In place of calculations or measurements, all entries below give a machine-learned model's estimate of what the named method would yield. Some random noise has been added.

For N occupying one Si site at the buried interface of Mg-covered Si(001) (remark: an idealized interface), the ML-predicted r2SCAN energy of segregation (dopant at the optimal interface site minus dopant in the semiconductor) is -3.0 eV.
With the ML-predicted r2SCAN+rVV10 functional, the interfacial work of separation (both surfaces relaxed, impurity retained by the one that binds it more strongly) for V(110) on LaInO3(100) (orthorhombic perovskite type) with 4.3e14 atoms/cm² of O trapped beneath the film (remark: this method failed a lab check: a work of adhesion's change between two substrates) works out to about 2.8 J/m2.
Going by ML-predicted HSE06, the binding energy (positive if they attract) (between neutral defects) for a missing Mo atom neighboring Li at the Mo position in molybdenite (MoS2) (P63/mmc) should be about 0.69 eV.
The complex binding energy (neutral defects, positive means attraction) for the complex formed by molybdenum at an interstitial site and chlorine at an interstitial site in tetragonal GeO2, according to ML-predicted HSE06, is 3.45 eV.
Estimated association energy for neutral defects (isolated defects minus complex) for the Mg-Cl pair (MgCa–ClF) in cubic CaF<sub>2</sub> (ML-predicted HSE06): 1.4 eV.
The ML-predicted HSE06 pairing energy (neutral defects, positive = bound) for the Sc_Ge–C_i pair in zinc-blende Si0.5Ge0.5 (F-43m, no. 216, ordered mixed crystal) is 3.02 eV.
We consider Ni(001) in contact with HfO2(001) (baddeleyite structure) across an interface containing O impurities at 9.5e14 cm⁻² (remark: not checked against measurements), for which the ML-predicted r2SCAN relaxed work of separation (cost per unit area of detaching the film, with the impurity on the more favourable face) is 0.7 J/m2.
Evaluating the segregation energy (best interface site versus semiconductor bulk, negative values favour pile-up) for Pt at an interstitial site located at the Ge(001)/Ni2Si boundary (remark: an idealized interface) with ML-predicted r2SCAN gives -1.69 eV.
Applied to Te at a site normally held by Si placed at the NbIr-on-Si(001) interface (remark: an idealized interface), ML-predicted r2SCAN gives the solute segregation energy (energy with the dopant at its preferred interface site less that with it in the semiconductor) as -2.32 eV.
System: AgMg(110)/MoB2(10-14) (rhombohedral MoB2 type) with B at a dose of 2.1e14 cm^-2 between film and substrate (remark: not checked against measurements); functional: ML-predicted r2SCAN; work of adhesion (energy per area to part the interface into relaxed surfaces, leaving the impurity where the energy is lower): about 2.0 J/m2.
Result for the Yb (fcc)/Ge(110) interface with the Fe interstitial (remark: an idealized interface), ML-predicted r2SCAN level, segregation energy (minimum dopant energy over interface sites minus its energy within the semiconductor): -2.40 eV.
For the complex binding energy for neutral defects (energy cost of separating the pair) of the Sn$_\text{Ti}$-Zn$_\text{i}$ complex in tetragonal SrTiO$_3$, ML-predicted HSE06 yields 0.4 eV.
